Neural-network predictions for real and hypothetical materials

Sb2VO9 (P21, #4); ML-r2SCAN+U+rVV10; hole effective mass: 12 m_e
Mg2BN2Br (C2/c, #15); ML-r²SCAN; hole effective mass: 2.4 m_e
C18H12O4S4 (P-1, #2); ML-r²SCAN; hole effective mass: 5 m_e
BaLi2SiTe4 (I-42m, #121); ML-r²SCAN; hole effective mass: 0.6 m_e
Ag2BaPoS (I4cm, #108); ML-r2SCAN+rVV10; hole effective mass: 0.5 m_e
C3H4N2OHg (P21/c, #14); ML-r2SCAN+rVV10; hole effective mass: 1.6 m_e
Y2BiK3Se6 (C2/m, #12); ML-r2SCAN+rVV10; hole effective mass: 1.4 m_e
C9H20N2O4 (P21); ML-r2SCAN+rVV10; hole effective mass: 11 m_e
Zn6SiS8 (Fm-3m, #225); ML-r²SCAN; hole effective mass: 0.7 m_e
Ag2RbP (Pmmn, #59); ML-r²SCAN; hole effective mass: 0.5 m_e
Pd2Mo4Sc2Ba2O21 (C2/c, #15); ML-r²SCAN; hole effective mass: 8 m_e
Na8OBr3Cl3 (R-3m, #166); ML-r2SCAN+rVV10; hole effective mass: 9 m_e
Mg2GeS4 (Imma, #74); ML-r2SCAN+rVV10; hole effective mass: 1.1 m_e
CdLaB5O10 (P21/c, #14); ML-r²SCAN; hole effective mass: 11 m_e
BaPdIr2O8 (C2/c); ML-r²SCAN; hole effective mass: 4 m_e
Rb2NaHoF6 (Fm-3m); ML-r²SCAN; hole effective mass: 8 m_e